# Estimates from a network trained on simulations for materials that may not exist

| crystal | space group | system | functional | impurity solution energy relative to its pure element [eV] |
|---|---|---|---|---|
| Bi | R-3m | dilute Mn solute | ML-r2SCAN+rVV10 | 1.04 |
| Ru | #217 | dilute Cu dopant | ML-DFT (r2SCAN) | 0.78 |
| P | Cmce | dilute Ca solute | ML-r2SCAN+rVV10 | -0.87 |
| Mn | I-43m | dilute Zn solute | ML-DFT (r2SCAN) | -0.31 |
| Ag | #225 | dilute Zr dopant | ML-DFT (r2SCAN) | 0.39 |
| Pd | Fm-3m | dilute Zr solute | ML-DFT (r2SCAN) | -3.67 |
| Ti | P63/mmc | dilute Si solute | ML-DFT (r2SCAN) | -1.37 |